Properties predicted by machine learning for known or invented materials (not calculations)

When ordered Sn$_{0.6}$Ge$_{0.4}$Te$_{0.6}$Se$_{0.4}$ (I-42m, no. 121) is calculated with ML-r2SCAN+rVV10, the crystallographic density D$_{x}$ is 5.94 g/cc.